{"compound": "Ca12 La1 O15 Sn3", "space_group": "Cmcm", "method": "ML-r2SCAN", "least unscreened plasma energy over polarisations [eV]": 0.10}
{"compound": "As2 Mg1 Pt2 Sc1", "space_group": "P6₃/mmc", "method": "ML-r2SCAN", "least unscreened plasma energy over polarisations [eV]": 4.22}
{"compound": "Al1 Gd2 N2", "space_group": "Cmmm", "method": "ML-r2SCAN", "least unscreened plasma energy over polarisations [eV]": 2.11}
{"compound": "Co1 Ta2 Zr4", "space_group": "P1̄", "method": "ML-r2SCAN", "least unscreened plasma energy over polarisations [eV]": 2.52}
{"compound": "LaYPd4In2", "space_group": "P-6m2", "method": "ML-r2SCAN", "least unscreened plasma energy over polarisations [eV]": 3.54}
{"compound": "InZrPd", "space_group": "P-62m", "method": "ML-r2SCAN", "least unscreened plasma energy over polarisations [eV]": 0.93}
{"compound": "Au1 Pd5", "space_group": "Cmmm", "method": "ML-r2SCAN", "least unscreened plasma energy over polarisations [eV]": 5.68}
{"compound": "Bi2 Ca1 Ga1", "space_group": "Cmcm", "method": "ML-r2SCAN", "least unscreened plasma energy over polarisations [eV]": 2.49}
{"compound": "Co1 Ir1 Rh1 Ti1", "space_group": "Pmmm", "method": "ML-r2SCAN", "least unscreened plasma energy over polarisations [eV]": 4.17}
{"compound": "Ge4 Pd4 Y3", "space_group": "Immm", "method": "ML-r2SCAN", "least unscreened plasma energy over polarisations [eV]": 2.78}
{"compound": "Ag1 Au1 Ba1 Zn2", "space_group": "Imm2", "method": "ML-r2SCAN", "least unscreened plasma energy over polarisations [eV]": 4.32}
{"compound": "Co6 In15 Mg5 Sc3", "space_group": "Pnma", "method": "ML-r2SCAN", "least unscreened plasma energy over polarisations [eV]": 1.49}
{"compound": "Sc4Ag3Zn", "space_group": "R-3m", "method": "ML-r2SCAN", "least unscreened plasma energy over polarisations [eV]": 4.51}
{"compound": "In9 Mg11 Sn6 Sr1 W12", "space_group": "I4̄m2", "method": "ML-r2SCAN", "least unscreened plasma energy over polarisations [eV]": 1.14}
{"compound": "SrLaNi2Zn2", "space_group": "C2221", "method": "ML-r2SCAN", "least unscreened plasma energy over polarisations [eV]": 2.59}
{"compound": "La2Hf2Ag", "space_group": "I4/mmm", "method": "ML-r2SCAN", "least unscreened plasma energy over polarisations [eV]": 2.69}
{"compound": "MgTcPt2", "space_group": "Cmcm", "method": "ML-r2SCAN", "least unscreened plasma energy over polarisations [eV]": 3.23}
{"compound": "Y3Mg4Zn4", "space_group": "Immm", "method": "ML-r2SCAN", "least unscreened plasma energy over polarisations [eV]": 3.23}
{"compound": "Ir2 O6 Sn1", "space_group": "R3̄m", "method": "ML-r2SCAN", "least unscreened plasma energy over polarisations [eV]": 1.17}
{"compound": "Mn1 Sn2 Te4", "space_group": "R3̄", "method": "ML-r2SCAN+rVV10", "least unscreened plasma energy over polarisations [eV]": 1.57}
{"compound": "Au1 Ge1 Mg5 Zr1", "space_group": "C2/m", "method": "ML-r2SCAN", "least unscreened plasma energy over polarisations [eV]": 2.75}
{"compound": "Cr2 Mg1 Sb2", "space_group": "I4/mmm", "method": "ML-r2SCAN", "least unscreened plasma energy over polarisations [eV]": 2.44}
{"compound": "Au1 C2 Si1 Zr4", "space_group": "P6̄m2", "method": "ML-r2SCAN", "least unscreened plasma energy over polarisations [eV]": 2.28}
{"compound": "In1 Sc2 Se1", "space_group": "R3m", "method": "ML-r2SCAN", "least unscreened plasma energy over polarisations [eV]": 2.30}
{"compound": "Ba3VP2As2", "space_group": "P3m1", "method": "ML-r2SCAN", "least unscreened plasma energy over polarisations [eV]": 0.39}
{"compound": "Ca2ScAg4Au3", "space_group": "P-4m2", "method": "ML-r2SCAN", "least unscreened plasma energy over polarisations [eV]": 3.33}
{"compound": "Pt1 Te1 Y3", "space_group": "P2₁/m", "method": "ML-r2SCAN+rVV10", "least unscreened plasma energy over polarisations [eV]": 1.51}
{"compound": "Be3 Nb3 Se1", "space_group": "P6₃/m", "method": "ML-r2SCAN", "least unscreened plasma energy over polarisations [eV]": 2.38}
{"compound": "Au7 In1 Zn5", "space_group": "Imm2", "method": "ML-r2SCAN", "least unscreened plasma energy over polarisations [eV]": 5.40}
{"compound": "Cr4 Cu4 Ga13 Na1", "space_group": "Ama2", "method": "ML-r2SCAN", "least unscreened plasma energy over polarisations [eV]": 1.62}
{"compound": "Ca1 Cu1 Ga1 Si2", "space_group": "I4̄m2", "method": "ML-r2SCAN", "least unscreened plasma energy over polarisations [eV]": 3.18}
{"compound": "Bi1 Cd1 Mg6 P1 Sn2", "space_group": "P1̄", "method": "ML-r2SCAN+rVV10", "least unscreened plasma energy over polarisations [eV]": 1.40}